amorphous germanium-silicon-arsenic-selenium-sulfur (15 at.% Ge, 7 at.% Si, 19 at.% As, 18 at.% Se and 41 at.% S) was studied in an ML model of a learned potential, where its density equals 3.03 g cm⁻³. Within an ML model of a learned potential, amorphous Si27.5Sc8.2O58.5N5.8 is found to have a density of 2.56 g cm⁻³. Within an ML model of a learned potential, amorphous Y18Si11.3Ta6O64.7 is found to have a density of 4.93 g cm⁻³. amorphous Si24.8Al11.4Sr1.9O48.2N13.6 was studied in an ML model of a learned potential, where its density equals 2.71 g cm⁻³. Within an ML model of a learned potential, amorphous gallium-germanium-selenium (10 at.% Ga, 15 at.% Ge and 75 at.% Se) is found to have a density of 4.15 g cm⁻³. amorphous arsenic-tellurium (43 at.% As and 57 at.% Te) was studied in an ML model of a learned potential, where its density equals 5.42 g cm⁻³. amorphous Si15.1Al14.4Mg9.3O61.2 was studied in an ML model of a learned potential, where its density equals 2.60 g cm⁻³. amorphous Sb96Mg4 oxynitride with 15% N was studied in an ML model of a learned potential, where its density equals 4.94 g cm⁻³. amorphous gallium-silicon-selenium (35 at.% Ga, 11 at.% Si and 54 at.% Se) was studied in an ML model of a learned potential, where its density equals 4.25 g cm⁻³. amorphous arsenic-antimony-tellurium (26 at.% As, 8 at.% Sb and 66 at.% Te) was studied in an ML model of a learned potential, where its density equals 5.67 g cm⁻³. amorphous germanium-silicon-tellurium-selenium (27 at.% Ge, 8 at.% Si, 20 at.% Te and 45 at.% Se) was studied in an ML model of a learned potential, where its density equals 4.31 g cm⁻³. Within an ML model of a learned potential, amorphous gallium-germanium-selenium-sulfur (10 at.% Ga, 27 at.% Ge, 50 at.% Se and 13 at.% S) is found to have a density of 4.12 g cm⁻³. Within an ML model of a learned potential, amorphous germanium-silicon-selenium (52 at.% Ge, 5 at.% Si and 43 at.% Se) is found to have a density of 4.55 g cm⁻³. amorphous As71Sc29 oxynitride with 9% N was studied in an ML model of a learned potential, where its density equals 3.85 g cm⁻³. amorphous As63Y28La9 oxynitride with 22% N was studied in an ML model of a learned potential, where its density equals 4.73 g cm⁻³. amorphous Si62Al19Y19 oxynitride with 36% N was studied in an ML model of a learned potential, where its density equals 3.28 g cm⁻³. Within an ML model of a learned potential, amorphous Mg18.8Si18.4Y2.8O59.9 is found to have a density of 2.87 g cm⁻³. Within an ML model of a learned potential, amorphous Si18.3Al11Mg8.8O61.9 is found to have a density of 2.53 g cm⁻³. Within an ML model of a learned potential, amorphous Si43Ta29Mg28 oxide is found to have a density of 4.23 g cm⁻³. Within an ML model of a learned potential, amorphous Si23.4Sr10.3Mg4.6O61.7 is found to have a density of 3.03 g cm⁻³. amorphous gallium-germanium-tellurium (11 at.% Ga, 39 at.% Ge and 50 at.% Te) was studied in an ML model of a learned potential, where its density equals 5.30 g cm⁻³. Within an ML model of a learned potential, amorphous Si20.5Ta14.2O43.1N22.2 is found to have a density of 4.83 g cm⁻³. amorphous Ge15Sb8Te77 was studied in an ML model of a learned potential, where its density equals 5.60 g cm⁻³. amorphous As33Sb16Se51 was studied in an ML model of a learned potential, where its density equals 4.62 g cm⁻³. amorphous S90La10 oxide was studied in an ML model of a learned potential, where its density equals 3.13 g cm⁻³. amorphous silicon aluminum scandium lanthanum oxynitride (Al/(Si+Al+Sc+La) = 0.39, Sc/(Si+Al+Sc+La) = 0.16, La/(Si+Al+Sc+La) = 0.06, N/(N+O) = 0.22) was studied in an ML model of a learned potential, where its density equals 3.21 g cm⁻³. Within an ML model of a learned potential, amorphous Ti13.6Si11.5Al7Y2.8O65 is found to have a density of 3.28 g cm⁻³. amorphous germanium-antimony-phosphorus (16 at.% Ge, 76 at.% Sb and 8 at.% P) was studied in an ML model of a learned potential, where its density equals 5.57 g cm⁻³. Within an ML model of a learned potential, amorphous Si96Sr4 oxynitride with 12% N is found to have a density of 2.43 g cm⁻³. Within an ML model of a learned potential, amorphous Si31.4Ti3.9O53.1N11.7 is found to have a density of 2.46 g cm⁻³. amorphous Si22.9Ta12.3O41.5N23.3 was studied in an ML model of a learned potential, where its density equals 4.56 g cm⁻³. Within an ML model of a learned potential, amorphous germanium-antimony-sulfur (31 at.% Ge, 11 at.% Sb and 58 at.% S) is found to have a density of 3.38 g cm⁻³.